Surrogate-model predictions

Task: estimate the ML-predicted DFT-HSE06 result for the sodium-tungsten pair (Na_i–W_Hf) in hafnium dioxide (space group #29).
Answer: association energy (W_Hf⁺² + Na_i⁺¹ ⇌ (W_Hf–Na_i)⁺³, > 0 is attractive) -0.02 eV

Q: What does estimated DFT-HSE06 give for the nickel-lithium pair (Ni_i–Li_i) in gallium(III) nitride?
A: The association energy (Fermi level in the middle of the gap, > 0 is attractive) is -0.06 eV.

Task: estimate the estimated DFT-HSE06 result for Ca on Ga's site next to Si on Ga's site in β-Ga2O3 (space group C2/m).
Answer: association energy (Ca_Ga⁰ + Si_Ga⁺¹ ⇌ (Ca_Ga–Si_Ga)⁺¹, > 0 is attractive) 0.33 eV

Q: What does surrogate DFT-HSE06 give for the beryllium-beryllium pair (Be_C–Be_C) in cubic diamond (carbon)?
A: The association energy (Be_C⁰ + Be_C⁰ ⇌ (Be_C–Be_C)⁰, > 0 is attractive) is 4.23 eV.

Task: estimate the ML-DFT-HSE06 result for the tellurium-tellurium pair (Te_Si–Te_C) in 3C-silicon carbide.
Answer: association energy (Te_C⁺² + Te_Si⁺² + 3 e⁻ ⇌ (Te_C–Te_Si)⁺¹, > 0 is attractive) -0.92 eV

Q: What does ML-estimated DFT-HSE06 give for the scandium-aluminum pair (Sc_W–Al_W) in tungstenite (tungsten disulphide) (space group #194)?
A: The association energy (Al_W⁻¹ + Sc_W⁻¹ + h⁺ ⇌ (Al_W–Sc_W)⁻¹, > 0 is attractive) is 0.06 eV.

Task: estimate the ML-predicted DFT-HSE06 result for Cu on Si's site next to interstitial Fe in diamond cubic Si (space group Fd-3m).
Answer: association energy (Cu_Si⁻¹ + Fe_i⁺¹ ⇌ (Cu_Si–Fe_i)⁰, > 0 is attractive) 1.27 eV

Task: estimate the ML-predicted DFT-HSE06 result for the fluorine-aluminum pair (F_i–Al_Si) in hafnium orthosilicate (space group #141).
Answer: association energy (neutral defects, > 0 is attractive) 1.45 eV

Q: What does surrogate DFT-HSE06 give for the vacancy-indium pair (Vac_Hf–In_Zr) in HZO (space group #7) (ordered alloy structure)?
A: The association energy (In_Zr⁻¹ + Vac_Hf⁰ ⇌ (In_Zr–Vac_Hf)⁻¹, > 0 is attractive) is 0.45 eV.

Task: estimate the ML-predicted DFT-HSE06 result for the cobalt-boron pair (Co_i–B_Ge) in rutile germanium oxide (space group #136).
Answer: association energy (B_Ge⁻¹ + Co_i⁺² ⇌ (B_Ge–Co_i)⁺¹, > 0 is attractive) 1.88 eV

Task: estimate the ML-predicted DFT-HSE06 result for the tin-gallium pair (Sn_Al–Ga_Al) in θ-aluminium oxide.
Answer: association energy (Ga_Al⁰ + Sn_Al⁺¹ ⇌ (Ga_Al–Sn_Al)⁺¹, > 0 is attractive) 0 eV

Q: What does ML-predicted DFT-HSE06 give for the arsenic-aluminum pair (As_Ga–Al_Ga) in gallium(III) arsenide?
A: The association energy (Al_Ga⁰ + As_Ga⁺² ⇌ (Al_Ga–As_Ga)⁺², > 0 is attractive) is -0.01 eV.

Q: What does estimated DFT-HSE06 give for the oxygen-iron pair (O_i–Fe_i) in germanium?
A: The association energy (Fe_i⁰ + O_i⁰ ⇌ (Fe_i–O_i)⁰, > 0 is attractive) is 0.4 eV.

Task: estimate the ML-predicted DFT-HSE06 result for the tantalum-beryllium pair (Ta_Sn–Be_Sn) in romarchite (stannous oxide).
Answer: association energy (Be_Sn⁻² + Ta_Sn⁺¹ ⇌ (Be_Sn–Ta_Sn)⁻¹, > 0 is attractive) 0.62 eV

Task: estimate the surrogate DFT-HSE06 result for Lu on Zr's site next to interstitial Fe in monoclinic ZrO2 (space group P21/c).
Answer: association energy (neutral defects, > 0 is attractive) 3.6 eV

Task: estimate the ML-DFT-HSE06 result for the hydrogen-beryllium pair (H_i–Be_Sc) in C-type scandium(III) oxide.
Answer: association energy (neutral defects, > 0 is attractive) 5.45 eV